Calculated results with some random noise added

| Crystal | Case | Functional | E_C − ε(+1/0) [eV] |
|---|---|---|---|
| 4H-SiC | single Al atom replacing Si directly beside a single Si atom replacing C | approximate HSE06 | 2.59 |